All values below are estimates from a machine-learned model of what the named method would give, not calculations or measurements. Some random noise has been added.

The relaxed adhesion energy (work per area to split the interface, minimized over which surface keeps the impurity) that surrogate r2SCAN assigns to the interface between Cr(110) and rock salt-type TaN(001) containing C at a coverage of 0.20 ML (remark: not checked against measurements) is 3.50 J/m².
Going by surrogate r2SCAN+rVV10, the relaxed adhesion energy (work per area to split the interface, minimized over which surface keeps the impurity) for a film of Cu(111) on YF3(010) (β-YF3 structure) with B at a coverage of 3/4 ML at the interface (remark: this method failed a lab check: a work of adhesion's change between two substrates) should be 0.2 J/m2.
Result for a layer of NiAl(110) on a substrate of ZrC(001) (rock salt structure) with H at 2.3 atoms per nm² sandwiched between them (remark: not checked against measurements), surrogate r2SCAN level, work of separation: 1.59 J/m2.
The surrogate r2SCAN result for the relaxed work of adhesion of the TiAl(101)-on-CaO(001) (rock salt structure) interface carrying H at 2/3 monolayer coverage (remark: not checked against measurements) is 0.6 J/m2.
Entry for the Rh(111)/HfO2(001) (tetragonal zirconia structure) interface with 9.2e14 Cl atoms per square centimetre (remark: this method failed a lab check: a work of adhesion's change between two substrates): surrogate r2SCAN+rVV10 relaxed work of separation (impurity left on the energetically preferred surface) = 0.4 J/m².
For Fe(110) on rock salt-type NaCl(110) with 4.6 atoms of Mg per square nanometre between them (remark: not checked against measurements), the surrogate r2SCAN relaxed work of adhesion is 0.6 J/m².
For a system consisting of Na(110)/LaAlO3(10-10) (rhombohedral perovskite structure) with Al at a dose of 7.1e14 cm^-2 between film and substrate (remark: not checked against measurements), the surrogate r2SCAN work of separation is 0.8 J/m2.
For the interface between Bi(0001) and Al-ended Nb2AlC(0001) (211 MAX structure) containing H at 8.8 atoms per nm² (remark: not checked against measurements), the surrogate r2SCAN relaxed film-substrate work of separation is 0.42 J/m².
The surrogate r2SCAN+rVV10 data give the relaxed separation energy per unit area for a film of In(101) on Al-ended 211 MAX-type Ti2AlN(0001) with an amount of B equivalent to 1/4 ML at the interface (remark: this method has passed no lab check, and failed one on pairs that react) as 1.19 J/m2.
For Ga(010) on corundum-type Al2O3(01-12) with 8.2 B atoms per square nanometre trapped beneath the film (remark: this method failed a lab check: a work of adhesion's change between two substrates), the surrogate r2SCAN+rVV10 interfacial work of separation (both surfaces relaxed, impurity retained by the one that binds it more strongly) is about 0.63 J/m².
